Read every value below as a machine-learned estimate of what the stated method would give, not as a calculation or measurement. Some random noise has been added.

Result for the manganese–silver complex (Mn_Ga–Ag_i) in wurtzite GaN, ML-hybrid DFT (HSE06) level, E_bind for neutral defects (> 0 is attractive): about 1.2 eV.
This section concerns a nearest-neighbor In_{Cd}–F_{i} pair in zinc blende CdTe (F-43m), whose association energy (positive if bound) for neutral pair from neutral constituents in ML-hybrid DFT (HSE06) is about 1.7 eV.
Within ML-hybrid DFT (HSE06), the binding energy (positive if they attract) (between neutral defects) for a nearest-neighbor Co_Sr–Ta_i pair in tetragonal strontium titanate (I4/mcm) comes to 5.13 eV.
In the case of a Ni_i-W_i pair in θ-alumina, the binding energy Eb (neutral pair from neutral constituents, positive = bound) from ML-hybrid DFT (HSE06) is 1.9 eV.
The ML-hybrid DFT (HSE06) number for the E_bind for neutral pair from neutral constituents (> 0 is attractive) of a lanthanum–cobalt defect pair (La_Ge–Co_Ge) in rutile GeO2 (P42/mnm) is 0.60 eV.
